Predictions of a model fitted to DFT for possibly hypothetical materials (not first-principles results):

1. V10Mo6N15 in P4/mmm: ML-r2SCAN meta-GGA rigidity modulus 213 GPa
2. Ca4Rh9Ru5 in R-3m, (10-17) surface: ML-r2SCAN meta-GGA E_vac − E_F 3.65 eV
3. amorphous As83Y17 oxynitride with 12% N: ML-r2SCAN meta-GGA (remark: a learned potential made the glass) predicted band gap E_g including band-tail states 2.93 eV
4. TiCuAg in P4/nmm: ML-r2SCAN meta-GGA Drude plasma energy ħΩ_p 3.77 eV